Machine-learning estimates, not calculations

ML-predicted r²SCAN+rVV10 predicts that a film of orthorhombic BaZnF4(010) on tetragonal Nd2O2Te(103) has a work of interfacial separation of 0.74 J/m^2.
ML-predicted r²SCAN+rVV10 predicts that a Fe(110)/orthorhombic perovskite-type LaGaO3(100) stack (remark: this method failed a lab check: a work of adhesion's change between two substrates) has a work of separation (WoS) of 1.83 J/m^2.